Learned estimates of DFT results (not simulated directly).

With ML-r²SCAN+rVV10, we obtain for the V(In)⁰ defect in InAlSb₂ (R3m, rhombohedral) (In-rich) a formation energy E_f of 2.57 eV.